These calculated values have been blurred a little, so none is exact

With approximate HSE06, we obtain for substitutional N on the O site with one N atom in place of a host O atom as its nearest neighbour in m-HfO2 a binding energy of the neutral pair of 1.57 eV.

With approximate HSE06, we obtain for Mg in place of one Al atom next to a vacant Al site in wurtzite AlN (space group P63mc) (remark: Mg_Al–v_Al(-4) may not be converged; Mg_Al–v_Al can rearrange into a lower defect; v_Al can rearrange into a lower defect) a binding energy for E_F pinned at the conduction band's bottom of -1.38 eV.

With approximate HSE06, we obtain for an extra Mn atom between lattice sites and B at a site normally held by Si on neighbouring sites in silicon (remark: at or just beyond a band edge in HSE06) a transition level above valence band (0/-1) of 1.43 eV.

Calculations on the V_Al defect adjacent to one Ca atom in place of a host Al atom in α-Al2O3 with approximate HSE06 (remark: Ca_Al–v_Al(+1) can rearrange into a lower defect; a lower state of Ca_Al–v_Al(+1) may be missing; Ca_Al–v_Al can rearrange into a lower defect; the host may rearrange around v_Al(+1); v_Al can rearrange into a lower defect) yield a fixed-charge binding energy for Ca_Al(0) + v_Al(+1) → Ca_Al–v_Al(+1) of 2.04 eV.

Calculations on a nearest-neighbor pair of lithium at a gallium site and germanium in place of one gallium atom in wurtzite GaN with approximate HSE06 yield a binding energy of the pair in charge state 0 of 0.69 eV.

With approximate HSE06, we obtain for the Al_Si-S_O pair in α-quartz SiO2 (space group P3221) a binding energy (positive if they attract) (Al_Si(0) + S_O(+1) → Al_Si–S_O(+1)) of 2.7 eV.

With approximate HSE06, we obtain for the Be_Si-O_C complex in 4H-SiC (space group P63mc) a neutral complex dissociation energy of 6.35 eV.

Calculations on O-site Cl with an adjacent O vacancy in the +1 charge state in GeO2 (α-quartz) with approximate r2SCAN yield a long-range migration barrier (along [0 0 1]) of 3.58 eV.

With approximate HSE06, we obtain for a nearest-neighbor pair of a V_O vacancy and lanthanum in place of one zirconium atom in Hf0.5Zr0.5O2 in hafnia's polar orthorhombic form, with Hf and Zr in alternate (001) planes a transition level below conduction band (-1/-3) of 0.89 eV.

Calculations on substitutional O on the N site immediately neighbouring the C-on-B substitution in c-BN with approximate HSE06 yield a binding energy (positive if they attract) (C_B(-1) + O_N(+1) → C_B–O_N(0)) of 2.37 eV.

Calculations on the nearest-neighbour pair of F occupying one O site and substitutional F on the O site in bixbyite Sc2O3 with approximate HSE06 yield a binding energy (Fermi level at mid-gap) of -0.59 eV.